A fitted model's guesses for real and hypothetical materials:

* CInMnMo (space group No. 164): ML-r²SCAN modulus of rigidity 86 GPa
* Ir₃MgSc₂ (space group No. 65): ML-r²SCAN plasma frequency 6.03 eV
* P41212 Ti5Si4(001) on Fm-3m Li3Sb(100), fit 2: ML-r2SCAN+rVV10 with HSE06 band edges (remark: this method failed a lab check) barrier height ΦBn 0.63 eV
* Ga₀.₆₂₅In₀.₃₇₅As/AlAs heterojunction on GaAs(001): ML-HSE06 with spin–orbit coupling (remark: this method failed a lab check) CBO (AlAs − In₀.₃₇₅Ga₀.₆₂₅As) 0.44 eV